| Compound | Symmetry | Functional | Mean linear thermal expansion coefficient at 300 K from r2SCAN [ppm/°C] |
|---|---|---|---|
| Sn5 Sr1 Zn1 | Pbam, No. 55 | ML-r2SCAN, quasi-harmonic to first order | 20.7 |
| Cu8 Ga1 Ge12 Sr3 | I4/mmm, No. 139 | ML-r2SCAN, quasi-harmonic to first order | 17.7 |
| As1 Be1 Bi1 S1 | R3m, No. 160 | ML-r2SCAN+rVV10, quasi-harmonic to first order | 7.9 |
| Al2 Bi1 C4 Nb1 | P2<sub>1</sub>/c, No. 14 | ML-r2SCAN+rVV10, quasi-harmonic to first order | 5.3 |